Machine-learning estimates, not calculations

When Ba2PCl(10-14) [R-3m] on a HfSiO4(110) [I41/amd] substrate is calculated with estimated r²SCAN+rVV10, the work of interfacial separation is 0.6 J m⁻².
We ran estimated r²SCAN+rVV10 on P63/mmc Ti2GaN(0001) on Pm-3m PdCu3(111) and found that its work of interfacial separation is 4.5 J m⁻².
We ran estimated r²SCAN+rVV10 on Ir(100) [Fm-3m] on a Cu2WS4(001) [I-42m] substrate (remark: this method failed a lab check: work of separation) and found that its work of interfacial separation is 2 J m⁻².
We ran estimated r²SCAN+rVV10 on Cu3Sn(021) [Pmmn] on an As2S3(010) [P21/c] substrate (remark: this method failed a lab check: work of separation) and found that its work of interfacial separation is 0.7 J m⁻².